Approximate values from a learned model for possibly hypothetical materials (not calculations):

ML-r²SCAN gives Nb$_{3}$VS$_{2}$N$_{2}$ [P3m1, no. 156] a bulk modulus B of 205 GPa.